A fitted model's guesses for known or invented materials (not calculations).

crystal  space group  theory  ħω_p [eV]
ScTe2  Pnma  ML-r2SCAN+U  2.7